Task: estimate the ML-DFT-r2SCAN result for Ru4SiAs3 in I-4m2.
Answer: shear modulus 81 GPa